Surrogate-model predictions

At the ML-estimated hybrid DFT (HSE06) level, a gallium self-interstitial next to strontium replacing gallium in wurtzite GaN (No. 186) shows an association energy (Sr_Ga¹⁻ + Ga_i¹⁺ ⇌ (Sr_Ga-Ga_i)⁰, positive means attraction) of 0.98 eV.

According to estimated hybrid DFT (HSE06), tantalum replacing germanium next to aluminum replacing germanium in alpha-quartz GeO2 (No. 152) has an association energy (EF at midgap, positive means attraction) of 0.88 eV.

At the ML-estimated hybrid DFT (HSE06) level, an oxygen self-interstitial next to germanium replacing hafnium in monoclinic HfZrO4 (No. 7) (modeled as an ordered alloy) (remark: shallow levels aren't counted) shows an ε(2-/4-) − Ev of 4.38 eV.

At the ML-hybrid DFT (HSE06) level, a fluorine interstitial next to tin replacing zirconium in monoclinic ZrO2 shows an association energy (Sn_Zr⁰ + F_i¹⁺ ⇌ (Sn_Zr-F_i)¹⁺, positive means attraction) of 0.12 eV.

According to estimated hybrid DFT (HSE06), iodine replacing arsenic next to hafnium replacing aluminum in zinc-blende AlAs (remark: shallow levels aren't counted) has an ε(2+/1+) − Ev of 1.59 eV.

At the surrogate hybrid DFT (HSE06) level, a chromium interstitial next to tungsten replacing indium in monoclinic InGaZnO4 (No. 10) (modeled as an ordered alloy) shows an association energy (W_In³⁺ + Cr_i³⁺ ⇌ (W_In-Cr_i)⁶⁺, positive means attraction) of -1.97 eV.

At the estimated hybrid DFT (HSE06) level, Na on Si's site next to interstitial O in α-quartz SiO2 (P3221) (remark: shallow levels aren't counted) shows an ε(2-/3-) − Ev of 4.98 eV.

According to ML-hybrid DFT (HSE06), migration of the phosphorus interstitial in hexagonal BeO (No. 186) (wurtzite, q=+1) has a migration barrier of 1.67 eV.

At the estimated hybrid DFT (HSE06) level, Hf on Ga's site next to a vacancy of Ga in zinc-blende GaAs (F-43m) (remark: shallow levels aren't counted) shows an ε(1-/2-) − Ev of 0.45 eV.

At the estimated hybrid DFT (HSE06) level, a hydrogen interstitial next to potassium replacing hafnium in monoclinic HfO2 (remark: shallow levels aren't counted) shows an ε(2-/4-) − Ev of 4.7 eV.

At the ML-predicted hybrid DFT (HSE06) level, silicon replacing indium next to sulfur replacing oxygen in bixbyite In2O3 shows an association energy (S_O⁶⁺ + Si_In¹⁺ ⇌ (S_O-Si_In)⁷⁺, positive means attraction) of -0.03 eV.

At the surrogate hybrid DFT (HSE06) level, Ge on Si's site next to interstitial Cu in ZrSiO4 (I41/amd) (remark: shallow levels aren't counted) shows an ε(2+/1+) − Ev of 2.16 eV.

According to ML-predicted DFT (r2SCAN), Re migration by the interstitial mechanism in CaF2 (Fm-3m) (fluorite-type, charge +1) has a migration barrier of 1.91 eV.

According to ML-estimated hybrid DFT (HSE06), a lithium interstitial next to carbon replacing aluminum in corundum (Al2O3) has an association energy (C_Al²⁺ + Li_i¹⁺ ⇌ (C_Al-Li_i)³⁺, positive means attraction) of 0.07 eV.

At the ML-estimated hybrid DFT (HSE06) level, oxygen replacing nitrogen next to germanium replacing boron in cubic BN (No. 216) shows an association energy (Ge_B¹⁻ + O_N¹⁻ ⇌ (Ge_B-O_N)²⁻, positive means attraction) of 3.1 eV.

According to ML-predicted hybrid DFT (HSE06), the selenium–vacancy pair moving on the oxygen sublattice in cubic MgO (No. 225) (rock-salt, q=+2) has a migration barrier of 3.18 eV.